{"compound": "PtAl(111)/CaSnF6(11-20) contact, coincidence cell 2", "method": "ML-r²SCAN+rVV10 with HSE06 band edges", "remark": "this method failed a lab check", "Ec − EF at the interface [eV]": 1.1}
{"compound": "palladium monotelluride (10-11)/hexagonal cadmium selenide (10-10) contact", "method": "ML-r²SCAN+rVV10 with HSE06 band edges", "remark": "this method failed a lab check", "Ec − EF at the interface [eV]": 0.4}
{"compound": "PdCoO2(0001)/InGaN2(110) [wurtzite (10-10)] contact", "method": "ML-r²SCAN+rVV10 with HSE06 band edges", "remark": "this method failed a lab check", "Ec − EF at the interface [eV]": 0.1}
{"compound": "dimolybdenum carbide (101)/GeAsSe(001) contact", "method": "ML-r²SCAN+rVV10 with HSE06 band edges", "remark": "this method failed a lab check", "Ec − EF at the interface [eV]": 1.3}
{"compound": "Hf3AlN(001)/cesium fluoride (100) contact", "method": "ML-r²SCAN+rVV10 with HSE06 band edges", "remark": "this method failed a lab check", "Ec − EF at the interface [eV]": 0.7}
{"compound": "chrome carbide (101)/barium germanate (001) contact", "method": "ML-r²SCAN+rVV10 with HSE06 band edges", "remark": "this method failed a lab check", "Ec − EF at the interface [eV]": 0.4}
{"compound": "ruthenium dioxide (101)/silver aluminum selenide (103) contact", "method": "ML-r²SCAN+rVV10 with HSE06 band edges", "remark": "this method failed a lab check", "Ec − EF at the interface [eV]": 1.4}
{"compound": "silicon ditelluride (0001)/BaO2H2(10-1) contact, coincidence cell 2", "method": "ML-r²SCAN+rVV10 with HSE06 band edges", "remark": "this method failed a lab check", "Ec − EF at the interface [eV]": 4.9}
{"compound": "Pm-3m RuAl(100) on Pmc21 AlGaN2(100) [wurtzite (11-20)]", "method": "ML-r²SCAN+rVV10 with HSE06 band edges", "remark": "this method failed a lab check", "Ec − EF at the interface [eV]": 2.2}
{"compound": "Zr3Si(100)/germanium(111) contact", "method": "ML-r²SCAN+rVV10 with HSE06 band edges", "remark": "this method failed a lab check", "Ec − EF at the interface [eV]": 0.5}
{"compound": "platinum(100)/lithium chloride (100) contact", "method": "ML-r²SCAN+rVV10 with HSE06 band edges", "remark": "this method failed a lab check", "Ec − EF at the interface [eV]": 4.2}
{"compound": "nickel disilicide (111)/potassium hexachloropalladate(IV) (111) contact", "method": "ML-r²SCAN+rVV10 with HSE06 band edges", "remark": "this method failed a lab check", "Ec − EF at the interface [eV]": 0.4}
{"compound": "R-3m PdCoO2(01-12) on Pnma SrY2O4(101)", "method": "ML-r²SCAN+rVV10 with HSE06 band edges", "remark": "this method failed a lab check", "Ec − EF at the interface [eV]": 3.0}
{"compound": "holmium monotelluride (100)/hafnium oxide (010) [Pbca] contact", "method": "ML-r²SCAN+rVV10 with HSE06 band edges", "remark": "this method failed a lab check; 4f levels left out", "Ec − EF at the interface [eV]": 0.9}
{"compound": "ZrRu(100)/gallium selenide (0001) [P63/mmc] contact", "method": "ML-r²SCAN+rVV10 with HSE06 band edges", "remark": "this method failed a lab check", "Ec − EF at the interface [eV]": 1.0}
{"compound": "trinickel boride (011)/calcium oxide (100) contact, coincidence cell 2", "method": "ML-r²SCAN+rVV10 with HSE06 band edges", "remark": "this method failed a lab check", "Ec − EF at the interface [eV]": 2.3}